1. KTl2Sb3F12 [R-3m, No. 166]: ML-r2SCAN shifted to the HSE06 gap estimated E_onset − Eg 0.116 eV
2. Cs2MnS2 [Ibam, No. 72]: ML-r2SCAN+rVV10 shifted to the HSE06 gap estimated E_onset − Eg 0.203 eV
3. U2As2PbSe2O15 [P31m]: ML-r2SCAN+rVV10 shifted to the HSE06 gap estimated E_onset − Eg 0.149 eV
4. Na2LaAcO4 [P2/m]: ML-r2SCAN+rVV10 shifted to the HSE06 gap estimated E_onset − Eg 0.391 eV